Neural-network predictions for possibly hypothetical materials (not calculations)

compound, symmetry, system, functional, remark, result
Sr12Mg14Fe3Co7O40, R3m, -, ML-r2SCAN+U, -, shear modulus 77 GPa
Mg4TiTa3N8, "R-3m, rhombohedral", -, ML-DFT (r2SCAN), -, phonon-limited resistivity at 300 K 47 μΩ cm
Cu4OI2, "C2, monoclinic", -, ML-r2SCAN+rVV10, -, electron effective mass 0.4 electron masses
Co7Ni7Sb2Rh8, "I4mm, tetragonal", -, ML-DFT (r2SCAN), -, plasma frequency 3.9 eV
C9H13N4NdO9, P-1, -, ML-r2SCAN+rVV10, -, electron effective mass 9 electron masses
crystalline Nb3W–HfO2 interface, -, -, ML-DFT (r2SCAN), a learned potential made the glass; this method failed a lab check, effective work function 3.8 eV
Sr12Zn23SnPt14, "P1, triclinic", (010) face, ML-DFT (r2SCAN), -, surface energy 0.8 J/m²
amorphous AsSbSe (atomic ratio As:Sb:Se = 49:12:39), -, -, ML-r2SCAN+rVV10, a learned potential made the glass, Young's modulus 19 GPa
In2AlSb3, "I-4m2, tetragonal", Mg-on-In substitution, ML-hybrid DFT (HSE06), further charges may be stable, transition level above valence band (0/-1) 0.0 eV
CuScSnTe3, Cmcm, -, ML-hybrid DFT (HSE06), -, predicted band gap 0.6 eV
Rh2ZnGa, "Fm-3m, cubic", -, ML-DFT (r2SCAN), -, bulk modulus 208 GPa
SrDyAuSe3, "Pnma, orthorhombic", Mg-on-Dy substitution, ML-r2SCAN with HSE06 band edges, further charges may be stable; 4f levels left out, transition level above valence band (0/-1) 0.1 eV
BeP2, "P4_32_12, tetragonal", "S-on-P substitution, under the most favorable growth conditions for the defect", ML-r2SCAN with HSE06 band edges, further charges may be stable, formation energy with Fermi level in mid gap 1.7 eV
"F-43m CdSe(100) on P42/nmc ZrO2(001), fit 2", -, -, ML-r2SCAN+rVV10, this method failed a lab check, work of separation 0.5 J/m²
β-Al0.5In0.25Ga1.25O3/β-Al0.5In0.5GaO3 on β-Ga2O3(−201), -, -, an ML model of a dielectric-dependent hybrid+SOC, this method failed a lab check, hole barrier from the first layer into the second -0.3 eV
Al3W–HfO2 interface, -, -, ML-DFT (r2SCAN), a learned potential made the glass, unrelaxed work of separation 1.9 J/m²